Estimates, from a fitted model

# ML-estimated band gap [eV]; ML-estimated highest phonon frequency [wavenumbers]; ML-estimated Debye temperature Θ_D [K]; ML-estimated high-frequency dielectric constant; ML-estimated enthalpy of formation [eV/atom]
La3CuSnSe7 | 1.76, 249, 220, 7.1, -1.59
Mg2ZnTe3 | 2.96, 271, 202, 5.6, -0.90
Sn0.85Al0.15O2 | 4.11, 821, 562, 3.85, -2.12
GaInCaO₄ | 4.07, 677, 451, 3.54, -2.48
Fe₀.₄Os₀.₆Sb₂ | 0.04, 261, 318, 20.6, -0.07
Pr₁.₈Pb₀.₂Ru₂O₇ | 0.26, 681, 446, 7.8, -2.31
Ru₂.₉Ni₀.₁O₄ | 0.56, 673, 486, 12.3, -0.99
Si₀.₉₈Sn₀.₀₂O₂ | 7.97, 1185, 568, 2.33, -3.11
Ca₀.₀₅MgO₉Sr₂.₉₅V₂ | 2.99, 856, 493, 4.01, -3.06
ZnPSe₀.₆S₂.₄ | 3.03, 579, 236, 6.3, -0.56
HZnBSe3 | 3.13, 1685, 236, 5.3, -0.43
TiNi0.04Ir0.96Sb | 1.81, 242, 302, 15.1, -0.83
Al3SbO7 | 5.79, 925, 734, 3.16, -2.87
AlBiBa₂O₅ | 3.42, 794, 306, 3.98, -2.68
K₀.₅Rb₀.₅F | 10.14, 204, 273, 1.92, -2.91
rhombohedral Be₂SiTeO₃ (#148) | 3.99, 1058, 481, 3.74, -2.41
WGaYO₆ | 3.85, 858, 449, 4.31, -2.75
Al₀.₆₄Ga₀.₃₆N | 4.83, 776, 788, 4.43, -1.32
LiIn2Te3I | 1.71, 305, 149, 6.6, -0.64
Cu₃Ta₇S₁₉ | 0.87, 433, 249, 14.7, -0.95
La3Zn10P11Si | 0.70, 414, 347, 12.2, -0.68
BaCu₂Ge₀.₁Sn₀.₉Se₄ | 1.61, 261, 217, 7.4, -0.84
BiMgTeBr₂Cl | 1.63, 288, 159, 5.8, -1.09
hexagonal Zn₃YP₃ (#194) | 0.82, 345, 379, 11.2, -0.76